Estimates, from a fitted model

For each compound: ML-estimated linear thermal expansion coefficient [ppm/K]; ML-estimated mean atomic volume [Å³]; ML-estimated bulk modulus [GPa]; ML-estimated Debye characteristic temperature [K]
FeInSe$_{3}$ is 12 23.7 36.9 189